{"compound": "francium manganese cobalt oxide (Fr4MnCoO4)", "space_group": "P212121, #19", "method": "ML-r²SCAN+rVV10 shifted to the HSE06 gap", "refractive index at 589 nm for light polarized along c": 2.01}
{"compound": "potassium rubidium platinum fluoride (KRbPtF6)", "space_group": "P3m1, #156", "method": "ML-r²SCAN shifted to the HSE06 gap", "refractive index at 589 nm for light polarized along c": 1.57}
{"compound": "Sr2Y2CuPtO8", "space_group": "Pnma, #62", "method": "ML-r²SCAN shifted to the HSE06 gap", "refractive index at 589 nm for light polarized along c": 2.19}
{"compound": "lanthanum gallium telluride (La3GaTe6)", "space_group": "Cmc21, #36", "method": "ML-r²SCAN+rVV10 shifted to the HSE06 gap", "refractive index at 589 nm for light polarized along c": 3.50}
{"compound": "Cs3AsCl6", "space_group": "P21/c, #14", "method": "ML-r²SCAN shifted to the HSE06 gap+SOC", "refractive index at 589 nm for light polarized along c": 1.88}
{"compound": "scandium gallium manganese oxide (ScGaMnO4)", "space_group": "Imma, #74", "method": "ML-r²SCAN+U shifted to the HSE06 gap", "refractive index at 589 nm for light polarized along c": 2.01}
{"compound": "strontium indium selenide (Sr7InSe24)", "space_group": "P4/nnc, #126", "method": "ML-r²SCAN+rVV10 shifted to the HSE06 gap", "refractive index at 589 nm for light polarized along c": 3.37}
{"compound": "RbBCl3", "space_group": "Pnnm, #58", "method": "ML-r²SCAN+rVV10 shifted to the HSE06 gap", "refractive index at 589 nm for light polarized along c": 1.67}
{"compound": "silver neptunium molybdenum sulfide (AgNpMo2S8)", "space_group": "I-4, #82", "method": "ML-r²SCAN shifted to the HSE06 gap", "refractive index at 589 nm for light polarized along c": 3.39}
{"compound": "RbMgPaCu2S5", "space_group": "Cmcm, #63", "method": "ML-r²SCAN shifted to the HSE06 gap", "refractive index at 589 nm for light polarized along c": 3.03}
{"compound": "WMo3Se4S4", "space_group": "P-1, #2", "method": "ML-r²SCAN+rVV10 shifted to the HSE06 gap", "refractive index at 589 nm for light polarized along c": 3.46}
{"compound": "Sr3In2(SeO3)6", "space_group": "R-3c, #167", "method": "ML-r²SCAN shifted to the HSE06 gap", "refractive index at 589 nm for light polarized along c": 1.79}
{"compound": "potassium sodium hafnium sulfide (K2Na2HfS4)", "space_group": "C2/m, #12", "method": "ML-r²SCAN shifted to the HSE06 gap", "refractive index at 589 nm for light polarized along c": 2.22}
{"compound": "lanthanum uranium nitride (La2UN4)", "space_group": "Pbam, #55", "method": "ML-r²SCAN shifted to the HSE06 gap", "refractive index at 589 nm for light polarized along c": 2.93}
{"compound": "CsZnLaSe3", "space_group": "C2", "method": "ML-r²SCAN+rVV10 shifted to the HSE06 gap", "refractive index at 589 nm for light polarized along c": 2.42}
{"compound": "SmBiAl2Mo2O12", "space_group": "Pc, #7", "method": "ML-r²SCAN+U shifted to the HSE06 gap", "refractive index at 589 nm for light polarized along c": 2.43}
{"compound": "K2AsP2", "space_group": "Fmmm, #69", "method": "ML-r²SCAN+rVV10 shifted to the HSE06 gap", "refractive index at 589 nm for light polarized along c": 2.63}
{"compound": "CsPa(PO4)2", "space_group": "P-3, #147", "method": "ML-r²SCAN shifted to the HSE06 gap", "refractive index at 589 nm for light polarized along c": 1.69}
{"compound": "C6H3N5", "space_group": "P21/c, #14", "method": "ML-r²SCAN shifted to the HSE06 gap", "refractive index at 589 nm for light polarized along c": 1.88}
{"compound": "francium cesium nickel fluoride (Fr2Cs3Ni3F12)", "space_group": "R3, #146", "method": "ML-r²SCAN+U shifted to the HSE06 gap", "refractive index at 589 nm for light polarized along c": 1.57}
{"compound": "Gd2Er4H6I3Cl9", "space_group": "P21/c, #14", "method": "ML-r²SCAN+rVV10 shifted to the HSE06 gap", "refractive index at 589 nm for light polarized along c": 2.01}
{"compound": "Sr3LuB9O18", "space_group": "P63/m, #176", "method": "ML-r²SCAN shifted to the HSE06 gap", "refractive index at 589 nm for light polarized along c": 1.62}
{"compound": "intermetallic Cs3RbLi2Bi2", "space_group": "P3m1, #156", "method": "ML-r²SCAN+rVV10 shifted to the HSE06 gap", "refractive index at 589 nm for light polarized along c": 3.38}
{"compound": "Rb3B6O10Br", "space_group": "P3, #143", "method": "ML-r²SCAN shifted to the HSE06 gap", "refractive index at 589 nm for light polarized along c": 1.59}
{"compound": "SrCuOS", "space_group": "Cmc21, #36", "method": "ML-r²SCAN shifted to the HSE06 gap", "refractive index at 589 nm for light polarized along c": 2.50}
{"compound": "C14H8I2", "space_group": "C2/c", "method": "ML-r²SCAN+rVV10 shifted to the HSE06 gap", "refractive index at 589 nm for light polarized along c": 2.14}
{"compound": "SrSbO2(SeO3)Br", "space_group": "Pbca, #61", "method": "ML-r²SCAN shifted to the HSE06 gap", "refractive index at 589 nm for light polarized along c": 1.97}
{"compound": "NaZnF3", "space_group": "Cmcm", "method": "ML-r²SCAN shifted to the HSE06 gap", "refractive index at 589 nm for light polarized along c": 1.46}
{"compound": "Mg2AlNbO6", "space_group": "Pc", "method": "ML-r²SCAN shifted to the HSE06 gap", "refractive index at 589 nm for light polarized along c": 2.01}
{"compound": "potassium thallium indium fluoride (KTl2InF6)", "space_group": "Pnma, #62", "method": "ML-r²SCAN shifted to the HSE06 gap", "refractive index at 589 nm for light polarized along c": 1.69}
{"compound": "Na2PbSrBr6", "space_group": "R3", "method": "ML-r²SCAN+rVV10 shifted to the HSE06 gap", "refractive index at 589 nm for light polarized along c": 1.91}
{"compound": "BaScO(AsO4)", "space_group": "C2/c", "method": "ML-r²SCAN shifted to the HSE06 gap", "refractive index at 589 nm for light polarized along c": 1.93}